Estimated by a model fitted to DFT

[ML-estimated r2SCAN+rVV10] Fm-3m Pd (100) on Fm-3m DyH2 (111): work of interfacial separation = 3.25 J m⁻²
[ML-estimated r2SCAN+rVV10] Fm-3m ThP (100) on P42/mnm CoGa3 (001): work of interfacial separation = 2.1 J m⁻²
[ML-estimated r2SCAN+rVV10] Pm-3m LaCd(100) on I4/mcm Nb5Ge3(110): work of interfacial separation = 2.67 J m⁻²
[ML-estimated r2SCAN+rVV10] Fm-3m PbS (110) on I-42d AgInSe2 (110): work of interfacial separation = 0.8 J m⁻²